Surrogate-model predictions for materials that may not exist (not simulated directly).

HfTeO5 [C2/c] / ML-r²SCAN / m_e* 0.56 m_0
monolayer ZrSe2 on NbS2 / ML-r2SCAN+rVV10 / work of separation without relaxation 0.27 J m⁻²
CeHf2Mg3Ga6Bi6 [P3m1] / ML-HSE06 / estimated bandgap energy 0.00 eV
Yb2Bi intermetallic [I4/mmm], (114) surface / ML-r2SCAN+rVV10 / vacuum work function 3.27 eV